formula & symmetry & case & functional & remark & result \\
\hline
amorphous ZrO$_2$/Al$_2$O$_3$-doped SiO$_2$ (14.1 mol% ZrO$_2$ and 8.1 mol% Al$_2$O$_3$) & - & - & ML-r2SCAN+rVV10 & a learned potential made the glass & per-atom formation energy -3.06 eV atom⁻¹ \\
ScP2 & P6/mmm & (10-11) surface & ML-BEEF-vdW, on RPBE's structures & - & BEEF-vdW oxygen adsorption energy E$_{ads}$ -0.93 eV \\
LaYRu4Si4 & C2/m & (131) surface & ML-DFT-r2SCAN & - & vacuum work function 4.01 eV \\
HfNiSiSn & P4/nmm & (113) surface & ML-DFT-r2SCAN & - & vacuum work function 4.36 eV \\
intermetallic TiPt & Pm$\bar{3}$m & neutral Pt vacancy (V$_{Pt}$), Pt-rich limit & ML-DFT-r2SCAN & - & ΔE$_f$ 1.88 eV \\
tin scandium telluride SnSc$_5$Te$_4$ & P6/mmm & - & ML-r2SCAN+rVV10 & - & bulk elastic modulus 69 GPa \\
amorphous Ga$_{24}$Se$_{76}$ & - & - & ML-r2SCAN+rVV10 & a learned potential made the glass & ρ 4.49 g/cm³ \\
CuPd(110) on ScB2(10−11) (aluminium diboride structure) & - & - & ML-r2SCAN+rVV10 & this method failed a lab check & work of separation 3.53 J m-2 \\